Calculated results with some random noise added

compound & symmetry & system & functional & result \\
\hline
GeO$_2$ & P3$_1$21, No. 152 & Pd hopping between interstitial positions, α-quartz, q = +2 & approximate r²SCAN & ΔE$_m$ ([0 0 1] direction) 0.97 eV \\
TaC & Fm-3m, No. 225 & vacancy-mediated Cu diffusion on the Ta sublattice, rock-salt & approximate r²SCAN & barrier to long-range migration in three dimensions 4.32 eV \\
AlN & P6$_3$mc, No. 186 & As hopping between interstitial positions, wurtzite, q = -1 & approximate HSE06 & barrier to long-range migration in three dimensions 1.22 eV \\
SnO$_2$ & P4$_2$/mnm, No. 136 & Cl hopping between interstitial positions, rutile, q = -1 & approximate HSE06 & ΔE$_m$ ([0 0 1] direction) 0.05 eV \\